Estimates from a network trained on simulations for possibly hypothetical materials (not first-principles results).

With ML-r2SCAN meta-GGA, we obtain for glassy Ga2O3-Al2O3-In2O3 (41 mol% Al2O3 and 7 mol% In2O3, balance Ga2O3) (remark: a learned potential made the glass) a static dielectric constant of 10.5.
With an ML model of the study of adsorption in HSE06 (starting from r2SCAN's structures), we obtain for the (001) Al27Ni9Y4 surface in C2/m, No. 12 an adsorption energy of CO by HSE06 of -1.10 eV.
With ML-r2SCAN with HSE06 band edges, we obtain for the C_O defect in Ba3Cr2O9 in P2_1/m, No. 11 (remark: further charges may be stable) a transition level above valence band (0/-1) of 3.09 eV.
Calculations on KReO4 (potassium perrhenate) in P2_1/c, No. 14 with ML-PBE0 (remark: without LO-TO splitting) yield a highest zone-center phonon of 1014 cm⁻¹.
With ML-r2SCAN+rVV10 with HSE06 band edges, we obtain for P21/m MoTe2(001) on P-3m1 La2O3(0001) (remark: this method failed a lab check) an electron barrier of 3.72 eV.
With ML-r2SCAN+rVV10, we obtain for Ac6AlTe2 in P-62m a formation energy of -0.83 eV per atom.
Calculations on the (111) CrIn5Zr surface in P4/mmm, No. 123 with ML-r2SCAN+rVV10 yield a work function of 4.21 eV.
With ML-r2SCAN+rVV10, we obtain for sodium(110) in contact with C-terminated Ti3AlC(001) (antiperovskite structure) (remark: this method failed a lab check) a work of separation of 1.10 J/m².
Calculations on Ca3Ga4Ni2 in P-62m, No. 189 with ML-r2SCAN meta-GGA yield a predicted band gap of 0.00 eV.
Calculations on amorphous Mg38As26Sn19W17 oxide with ML-r2SCAN meta-GGA (remark: a learned potential made the glass) yield a static dielectric constant of 10.9.
Calculations on Ag2LiS3SbTe in Pmn2_1, No. 31 with ML-r2SCAN meta-GGA yield an electronic permittivity by r2SCAN of 7.13.
With ML-r2SCAN meta-GGA, we obtain for a dilute Cr solute in In in Fd-3m a heat of solution from its element of 1.10 eV.
With ML-r2SCAN+rVV10, we obtain for Pna21 MgSiN2(100) on F-43m InSb(110) (remark: this method failed a lab check) a work of separation of 0.81 J/m².
Calculations on Cu2Hf2In2Ni8TiZr in I4/mmm, No. 139 with ML-r2SCAN meta-GGA yield a shear modulus of 56 GPa.
Calculations on CaMoO6Sr2 in Fm-3m, No. 225 with ML-HSE06 hybrid DFT (remark: without LO-TO splitting) yield a highest zone-center phonon of 857 cm⁻¹.
Calculations on the S_O defect in OSSi in P2_13, No. 198 with ML-r2SCAN with HSE06 band edges (remark: further charges may be stable) yield a transition level above valence band (+1/0) of 0.71 eV.